{"compound": "ZrC", "space_group": "Fm-3m", "system": "(100) surface", "method": "ML-BEEF-vdW, on RPBE's structures", "BEEF-vdW hydrogen adsorption energy E_ads [eV]": -0.51}
{"compound": "Ga4Bi3As", "space_group": "R3m", "method": "ML-r2SCAN+rVV10", "predicted band gap Eg [eV]": 0.00}